Output of a DFT surrogate for real and hypothetical materials:

Within ML-HSE06, rhombohedral Ba3LaInO6 in No. 167 is found to have a reflectivity below the band gap of 0.106.
HfTaCoSiO8 in P-4 was studied in ML-PBEsol+U, where its reflectivity below the band gap equals 0.188.
tetragonal K2MgSnO4 in No. 82 was studied in ML-HSE06, where its reflectivity below the band gap equals 0.0594.
Within ML-HSE06, monoclinic Rb2KYBr6 in No. 14 is found to have a reflectivity below the band gap of 0.0585.
Within ML-HSE06, monoclinic CaMnGe2O6 in No. 15 is found to have a reflectivity below the band gap of 0.085.
monoclinic MnTl3GePbCl11 in No. 14 was studied in ML-r2SCAN+U+rVV10 and HSE06, where its reflectivity below the band gap equals 0.108.
Within ML-HSE06, monoclinic CsMnIrH6 in No. 14 is found to have a reflectivity below the band gap of 0.094.
Within ML-r2SCAN and r2SCAN+rVV10, orthorhombic GdIn3I4O4 in No. 59 is found to have a reflectivity below the band gap of 0.142.
hexagonal BeSe in No. 181 was studied in ML-r2SCAN and r2SCAN+rVV10, where its reflectivity below the band gap equals 0.181.
Within ML-r²SCAN, tetragonal Ba2ZnSi2OS6 in No. 113 is found to have a reflectivity below the band gap of 0.117.
tetragonal Rb3MnF7 in No. 127 was studied in ML-r2SCAN+U and HSE06, where its reflectivity below the band gap equals 0.0381.
trigonal Ba3Y2WO9 in No. 164 was studied in ML-HSE06, where its reflectivity below the band gap equals 0.112.
trigonal BaAl2H8 in No. 164 was studied in ML-HSE06, where its reflectivity below the band gap equals 0.076.
Within ML-r2SCAN and r2SCAN+rVV10, Ca2Y4Se7S in I-42d is found to have a reflectivity below the band gap of 0.192.
Within ML-r²SCAN, monoclinic Sr3Zn2P4 in No. 15 is found to have a reflectivity below the band gap of 0.250.
rhombohedral AgAlO2 in No. 166 was studied in ML-HSE06, where its reflectivity below the band gap equals 0.142.
Within ML-HSE06, FrNa3Li12Ge4O16 in I4/m is found to have a reflectivity below the band gap of 0.0621.
Within ML-r2SCAN and r2SCAN+rVV10, triclinic Na3SmV2S8 in No. 2 is found to have a reflectivity below the band gap of 0.160.
Within ML-HSE06, rhombohedral Cs3Gd2Cl9 in No. 167 is found to have a reflectivity below the band gap of 0.0608.
Within ML-HSE06, rhombohedral Cd2P2Se6 in No. 148 is found to have a reflectivity below the band gap of 0.198.
K6HgSe4 in P63mc was studied in ML-HSE06, where its reflectivity below the band gap equals 0.104.
hexagonal NaBiSeS in No. 186 was studied in ML-HSE06, where its reflectivity below the band gap equals 0.242.
Within ML-r2SCAN+U and HSE06, hexagonal Ba2CaMn2GeO8 in No. 186 is found to have a reflectivity below the band gap of 0.113.
Within ML-HSE06, cubic RbBr in No. 221 is found to have a reflectivity below the band gap of 0.0633.
monoclinic Sr2PN3 in No. 15 was studied in ML-r²SCAN, where its reflectivity below the band gap equals 0.136.
Within ML-r²SCAN, monoclinic La7ScO12 in No. 15 is found to have a reflectivity below the band gap of 0.116.
Within ML-HSE06, monoclinic Ca5MgO6 in No. 12 is found to have a reflectivity below the band gap of 0.085.
monoclinic AlTiTaO6 in No. 9 was studied in ML-HSE06, where its reflectivity below the band gap equals 0.131.
tetragonal Ca6Mn2CrF17 in No. 99 was studied in ML-r2SCAN+U and PBEsol+U, where its reflectivity below the band gap equals 0.0472.
trigonal BiCoTeO6 in No. 163 was studied in ML-r2SCAN+U, where its reflectivity below the band gap equals 0.160.
triclinic CuBi2S4O16 in No. 2 was studied in ML-r2SCAN and HSE06, where its reflectivity below the band gap equals 0.078.
CaMg5Cr2Se3O21 in P63/m was studied in ML-HSE06, where its reflectivity below the band gap equals 0.086.